Hf<sub>Zn</sub> in HfZnAs<sub>2</sub> [I-42d] was studied in ML-DD-RSH-CAM (remark: further charges may be stable), where its transition level above valence band (+1/0) equals 1.58 eV.
Within ML-r²SCAN with HSE06 band edges, In<sub>Hf</sub> in Bi<sub>6</sub>HfO<sub>16</sub>P<sub>2</sub> [C2] (remark: further charges may be stable) is found to have a transition level above valence band (+1/0) of 0.38 eV.
Within ML-r2SCAN meta-GGA, the (10-12) surface of HfTa2AlB4 [P63/mmc] is found to have a surface energy of 2.82 J/m².
Within ML-r²SCAN+rVV10, Ca<sub>4</sub>TeS<sub>3</sub> [P4/mmm] is found to have an electron effective mass of 0.42 electron masses.